Within ML-r²SCAN, the (010) surface of AuNi₃AgO₅ (Cm) is found to have an E_vac − E_VBM of 5.08 eV.